Surrogate-model predictions for real and hypothetical materials

A cobalt substitutional on dysprosium in NaDySe<sub>2</sub> [R-3m, #166] was studied in ML-HSE06 (remark: further charges may be stable; 4f levels left out), where its (+/0) thermodynamic transition level above the valence band edge equals 0.01 eV. A neodymium substitutional on cadmium in HgCd<sub>3</sub>Te<sub>4</sub> [P-4m2, #115] was studied in ML-HSE06 (remark: further charges may be stable; 4f levels left out), where its (+/0) thermodynamic transition level above the valence band edge equals 1.09 eV. Interstitial hydrogen in PtSe [P4<sub>2</sub>/m, #84] was studied in ML-r2SCAN with HSE06 band edges (remark: further charges may be stable), where its (+/0) thermodynamic transition level above the valence band edge equals 0.96 eV. A molybdenum substitutional on niobium in Cu<sub>6</sub>TaNbSe<sub>8</sub> [F-43m, #216] was studied in ML-r2SCAN with HSE06 band edges (remark: further charges may be stable), where its (+/0) thermodynamic transition level above the valence band edge equals 1.33 eV. Within ML-HSE06, a gallium self-interstitial in Zn<sub>2</sub>GaTaN<sub>4</sub> [I-4, #82] (remark: further charges may be stable) is found to have a (+/0) thermodynamic transition level above the valence band edge of 3.30 eV. A fluorine substitutional on oxygen in Eu<sub>2</sub>O<sub>3</sub> [P-3m1, #164] was studied in ML-r2SCAN with HSE06 band edges (remark: further charges may be stable), where its (+/0) thermodynamic transition level above the valence band edge equals 2.82 eV. A lanthanum self-interstitial in La<sub>2</sub>YMgSiN<sub>5</sub> [P-1, #2] was studied in ML-HSE06 (remark: further charges may be stable), where its (+/0) thermodynamic transition level above the valence band edge equals 2.06 eV. A germanium substitutional on phosphorus in CuP<sub>4</sub> [P2<sub>1</sub>/c, #14] was studied in ML-HSE06 (remark: further charges may be stable), where its (+/0) thermodynamic transition level above the valence band edge equals 0.09 eV. Interstitial hydrogen in YSc<sub>2</sub>N<sub>3</sub> [P-3m1, #164] was studied in ML-DD-RSH-CAM (remark: further charges may be stable), where its (+/0) thermodynamic transition level above the valence band edge equals 0.92 eV. Interstitial hydrogen in CdGeAs<sub>2</sub> [I-42d, #122] was studied in ML-HSE06 (remark: further charges may be stable), where its (+/0) thermodynamic transition level above the valence band edge equals 0.51 eV. Within ML-DD-RSH-CAM, a vacancy on the oxygen sublattice in Sr<sub>2</sub>(Se<sub>2</sub>O<sub>5</sub>)(SeO<sub>3</sub>) [P-1, #2] (remark: further charges may be stable) is found to have a (+/0) thermodynamic transition level above the valence band edge of 3.31 eV. Within ML-r2SCAN with HSE06 band edges, arsenic on the indium site in InAsO<sub>4</sub> [Cmcm, #63] (remark: further charges may be stable) is found to have a (+/0) thermodynamic transition level above the valence band edge of 1.85 eV.